Crystal & Theory & Remark & Estimated E_gap (excl. tail states) [eV] \\
\hline
amorphous germanium-silicon-selenium-sulfur (45 at.% Ge, 13 at.% Si, 18 at.% Se and 24 at.% S) & ML-HSE & a learned potential made the glass & 1.8 \\
amorphous germanium-antimony-tellurium-sulfur (13 at.% Ge, 8 at.% Sb, 11 at.% Te and 68 at.% S) & ML-HSE & a learned potential made the glass & 2.3 \\